Rough figures, taken from calculations and perturbed at random

The Y-on-Hf substitution in the first coordination shell of substitutional S on the O site in monoclinic HfO2 (space group P21/c) was studied in approximate HSE06 (remark: a level of S_O–Y_Hf may be missing), where its ε(+3/+1) − E_V equals 1.84 eV.